Neural-network predictions for possibly hypothetical materials (not simulated directly)

ML-r²SCAN+rVV10 run on non-crystalline As61Sb8Se31 (at.%) (remark: a learned potential made the glass) finished: material density = 4.76 g/cc
ML-r²SCAN+rVV10 run on TiSe2 (0001)/CaZn2As2 (0001) interface (remark: this method failed a lab check) finished: W_sep = 0.52 J m-2
ML-HSE06 + spin-orbit coupling run on Mg0.125Zn0.875O/In0.1875Al0.4375Ga0.375N on GaN(10−10) (remark: this method failed a lab check) finished: CBO (In0.1875Al0.4375Ga0.375N − Mg0.125Zn0.875O) = 0.14 eV
ML-r²SCAN run on Ra2RhO5 in Pnma finished: hole mass = 7.2 m_e
ML-r²SCAN+rVV10 with HSE06 band edges run on InSe (0001) [P6_3/mmc] covered by LaYO3 (100) finished: VBO (LaYO3 − InSe) = -0.77 eV
ML-r²SCAN run on orthorhombic InScO3(100) slab in Pnma finished: surface energy σ = 1.34 J m-2
ML-r²SCAN run on orthorhombic Li6Ag9S10(102) slab in Pmmn finished: O adsorption energy (r2SCAN) = 1.41 eV
ML-r²SCAN run on monoclinic Y2FeSb3Mo6O27(110) slab in C2/c finished: ionization energy = 6.61 eV
an ML model of a learned potential run on amorphous Ge27Sb11Te42Se20 finished: mass density ρm = 5.17 g/cc
ML-r²SCAN+rVV10 run on Ag (111)/Rb2PtCl6 (100) interface (remark: this method failed a lab check) finished: W_sep = 0.24 J m-2
ML-r²SCAN and HSE06 run on monoclinic Ba3CuIrO6 in C2/c finished: high-frequency dielectric constant = 4.65
ML-r²SCAN run on tetragonal Sr2YBi in P4/mmm, single Y ↔ Sr site swap, charge: 0 finished: formation energy of a close antisite pair = 0.14 eV
ML-r²SCAN run on tetragonal SrAg2Pd2 in I4/mmm finished: heat of formation = -0.33 eV atom⁻¹
ML-r²SCAN with HSE06's shift run on amorphous Nb76Si16Ag8 oxide (remark: a learned potential made the glass; this method failed a lab check) finished: predicted Tauc gap = 4.10 eV
ML-r²SCAN+rVV10 run on non-crystalline SiO2–La2O3 (68.4 mol% SiO2, 31.6 mol% La2O3) (remark: a learned potential made the glass) finished: formation energy per atom (E_form) = -3.41 eV atom⁻¹
ML-r²SCAN+rVV10 run on non-crystalline Si0.65Mg0.17Y0.1Al0.08O1.27N0.32 (remark: a learned potential made the glass) finished: tensile modulus = 112 GPa